Estimated by a model fitted to DFT

At the ML-estimated HSE06 level, B on Si's site next to Zn on Si's site in α-quartz SiO2 in P3221 shows a fixed-charge binding energy (q = -2) of 0.17 eV.
At the estimated HSE06 level, the nearest-neighbour pair of a single Fe interstitial and Sn substituting for In in zinc-blende InP shows a neutral binding energy of 0.04 eV.
At the surrogate HSE06 level, a complex of a Zr vacancy and a F interstitial in monoclinic ZrO2 in P21/c shows a defect-pair binding energy for v_Zr(-4) + F_i(-1) → v_Zr–F_i(-5) of 0.09 eV.
At the ML-HSE06 level, Ca on the Y site next to S substituting for O in bixbyite Y2O3 shows a defect-pair binding energy for Ca_Y(-1) + S_O(0) → Ca_Y–S_O(-1) of 0.29 eV.
At the surrogate HSE06 level, substitutional silicon on the gallium sublattice beside arsenic in place of one phosphorus atom in zinc-blende GaP shows a binding energy (positive if they attract) (Fermi level at the conduction band's bottom) of 0.02 eV.
According to ML-predicted HSE06, a complex of As in place of one N atom and an extra, interstitial C atom in wurtzite AlN has a binding energy (positive if they attract) (Fermi level at the conduction band's bottom) of 0.49 eV.
According to ML-predicted HSE06, F on O's site next to In on Mg's site in rock-salt MgO has a binding energy associated with F_O(+1) + In_Mg(0) + 2 e⁻ → F_O–In_Mg(-1) of 1.07 eV.
According to ML-HSE06, Zr substituting for Al adjacent to the Sb_Al substitutional defect in B3 AlAs has a complex binding energy for total charge +1 of 0.28 eV.
According to ML-predicted HSE06, a C_i interstitial beside substitutional copper on the cadmium sublattice in zinc-blende CdTe has a pair binding energy (Cu_Cd(-1) + C_i(+2) → Cu_Cd–C_i(+1)) of 1.1 eV.
According to ML-HSE06, the first-neighbour pair formed by In occupying one Si site and a single Ge atom replacing Si in 4H-SiC has a binding energy for Ge_Si(0) + In_Si(-1) → Ge_Si–In_Si(-1) of -0.1 eV.
At the ML-predicted HSE06 level, Re in place of one Mo atom beside I in place of one S atom in 2H-MoS2 in P63/mmc shows a stabilization energy of the pair in I_S(+1) + Re_Mo(+1) → I_S–Re_Mo(+2) of -0.6 eV.
At the surrogate HSE06 level, La on Sr's site next to Mn on Sr's site in tetragonal SrTiO3 shows a complex binding energy with E_F at mid-gap of -0.05 eV.